Estimated by a model fitted to DFT

We ran ML-HSE06 hybrid DFT on Mg on Al's site next to interstitial Ni in α-Al2O3 (R-3c) and found that its E_bind (energy cost of separating the pair) for Mg_Al′ + Ni_i^{×} → (Mg_Al-Ni_i)′ is 0.23 eV.
We ran ML-estimated HSE06 hybrid DFT on the Ga_Mg–Nb_Mg pair in MgO (magnesium monoxide) (#225) and found that its E_bind (energy cost of separating the pair) for Ga_Mg′ + Nb_Mg^{×} → (Ga_Mg-Nb_Mg)′ is 0.57 eV.
We ran surrogate HSE06 hybrid DFT on the Ga_Zn–Lu_Zn pair in B4 zinc monoxide and found that its E_bind (energy cost of separating the pair) for neutral pair from neutral constituents is -0.44 eV.
When the Al_Si–Sn_Si pair in β-trisilicon tetranitride is calculated with ML-estimated HSE06 hybrid DFT, the E_bind (energy cost of separating the pair) for neutral pair from neutral constituents is 0 eV.
When a defect pair of the beryllium interstitial and the vanadium interstitial in rutile germanium(IV) oxide is calculated with ML-predicted HSE06 hybrid DFT (remark: shallow levels aren't counted), the transition level ε(+/0) measured from the VBM is 3.56 eV.
We ran ML-predicted HSE06 hybrid DFT on the Be_i–Li_i pair in cubic gallium monoarsenide (remark: shallow levels aren't counted) and found that its transition level ε(3+/+) measured from the VBM is 0.58 eV.
We ran ML-HSE06 hybrid DFT on the Zn_Si–C_i pair in 4H-carborundum and found that its E_bind (energy cost of separating the pair) for Zn_Si′ + C_i^{•} → (Zn_Si-C_i)^{×} is 2.98 eV.
We ran estimated HSE06 hybrid DFT on the P_Zr–C_i pair in monoclinic zirconium(IV) oxide (remark: shallow levels aren't counted) and found that its transition level ε(−/3−) measured from the VBM is 4.54 eV.
When N on P's site next to a vacancy of In in zinc-blende InP (F-43m) is calculated with surrogate HSE06 hybrid DFT, the E_bind (energy cost of separating the pair) for N_P^{×} + V_In′′′ → (N_P-V_In)′′′ is 0.36 eV.
We ran estimated HSE06 hybrid DFT on interstitial palladium (Pd_i) diffusion in SnO2 (tin(IV) oxide) (#136) (rutile, net charge 0) and found that its migration barrier is 0.33 eV.
We ran ML-HSE06 hybrid DFT on the F_O–F_i pair in HfZrO4 (hafnium zirconate) (#7) (compositionally ordered alloy) and found that its E_bind (energy cost of separating the pair) for F_O′ + F_i′ → (F_O-F_i)′′ is 0.66 eV.
When the Mn_Si–N_O pair in zircon-type hafnium(IV) silicate is calculated with ML-estimated HSE06 hybrid DFT, the E_bind (energy cost of separating the pair) for Mn_Si′ + N_O′ → (Mn_Si-N_O)′′ is -0.09 eV.
We ran ML-predicted r2SCAN meta-GGA on interstitial vanadium diffusion in Si (elemental silicon) (#227) (diamond-cubic, singly positive) and found that its migration barrier is 1.18 eV.
We ran ML-estimated HSE06 hybrid DFT on Ag on Ga's site next to Mn on Ga's site in wurtzite GaN (P63mc) (remark: shallow levels aren't counted) and found that its transition level ε(0/−) measured from the VBM is 1.25 eV.
We ran ML-predicted HSE06 hybrid DFT on the As_Si–Re_Si pair in alpha-quartz silicon(IV) oxide (#154) and found that its E_bind (energy cost of separating the pair) for As_Si^{•} + Re_Si^{×} → (As_Si-Re_Si)^{•} is 0.73 eV.
We ran ML-predicted HSE06 hybrid DFT on the Ta_Ga–Y_Ga pair in monoclinic gallium sesquioxide (remark: shallow levels aren't counted) and found that its transition level ε(+/0) measured from the VBM is 3.81 eV.